Formula; Space group; Method; Bulk modulus [GPa]
K2Pt2Mg; C2/c; ML-r²SCAN; 40.6